Properties predicted by machine learning for known or invented materials:

With ML-BEEF-vdW, on RPBE's structures, we obtain for the (001) surface of Fe5Re6Si (space group Immm) an adsorption energy ΔE_H calculated with the BEEF-vdW functional of -0.55 eV.